| crystal | symmetry | case | functional | remark | result |
|---|---|---|---|---|---|
| amorphous La-Ta-Zr-O (cation ratio La:Ta:Zr = 50:40:10) | - | - | ML-r²SCAN+rVV10 | a learned potential made the glass | tensile modulus 89 GPa |
| amorphous Hf-Al-Si-O (cation ratio Hf:Al:Si = 67:17:16) | - | - | ML-r²SCAN with HSE06's shift | a learned potential made the glass; this method failed a lab check | predicted optical gap E_opt from Tauc extrapolation 5.70 eV |
| Bi2Na2SrY | P-4m2, #115 | - | ML-r²SCAN+rVV10 | - | E_f -0.73 eV atom⁻¹ |
| MoFe | Fd-3m | (310) surface | ML-GGA-PBEsol | - | vacuum work function 4.23 eV |
| O32Se15Ti | Cm, #8 | - | ML-r²SCAN | - | ε∞ (r2SCAN) 4.18 |
| CaHf8K2 | P63/mmc, #194 | (10-10) surface plane | ML-r²SCAN | - | surface energy per unit area 0.61 J/m^2 |
| Cl5FFr2V | I4mm, #107 | - | ML-r²SCAN+U+rVV10 | - | hole effective mass 11.0 m_e |
| InN5Zr4 | I4/m, #87 | (132) surface plane | ML-RPBE | - | N adsorption energy (RPBE) 0.44 eV |
| CaO5Si2 | Pbcn, #60 | (001) surface plane | ML-r²SCAN | - | surface energy per unit area 0.95 J/m^2 |
| Ag9Cs6Li2RbSb6 | R-3m, #166 | - | ML-r²SCAN+rVV10 | - | G-modulus 9.3 GPa |
| amorphous arsenic-tellurium-selenium-sulfur (25 at.% As, 22 at.% Te, 6 at.% Se and 47 at.% S) | - | - | an ML model of a learned potential | - | mass density 3.78 g/cm³ |
| Br24HgPb7Tl8 | P-1, #2 | - | ML-r²SCAN+rVV10 | - | G-modulus 7.3 GPa |
| SrIn2Se2 | R-3m | at 300 K | ML-r²SCAN+rVV10 | - | κ_lat without phonon-isotope scattering 1.80 W m-1 K-1 |
| ClH3Si | P21/c, #14 | - | ML-r²SCAN+rVV10 | - | hole effective mass 3.6 m_e |
| MgPd2 | C2/m, #12 | - | ML-HSE | - | predicted band gap 0.00 eV |
| Ra3Ca6Te2Se7 | P-31m | (2-1-12) surface | ML-r²SCAN+rVV10 | - | valence band maximum below the vacuum level 4.46 eV |
| delafossite CuO2Pr | - | - | ML-r²SCANh | 4f levels left out | predicted band gap 3.55 eV |
| CaCs4I6 | R-3c, #167 | (11-23) surface plane | ML-r²SCAN+rVV10 | - | valence band maximum below the vacuum level 5.48 eV |
| Na2O3Se | P21/c, #14 | (001) surface plane | ML-r²SCAN | - | surface energy per unit area 0.35 J/m^2 |
| CdZnSe2 | I-42d | (101) surface, from the bulk band edges | ML-HSE | - | valence band maximum below the vacuum level 6.41 eV |
| HfNb2O7 | Pa-3 | Hf migration by the vacancy mechanism, charge: 2, path: the easiest | ML-r²SCAN on a learned potential's paths | - | migration energy barrier 2.58 eV |
| two-layer P2TeO6 | - | - | ML-r²SCAN+rVV10 | this method failed a lab check | interlayer separation energy 0.339 J/m^2 |
| Cu2FeAlO4 | Pmn21 | - | ML-HSE | - | electronic dielectric constant 4.99 |
| Ni2Si–O-terminated diamond(111) interface | - | - | ML-r²SCAN | - | energy per unit interface area -3.51 J/m^2 |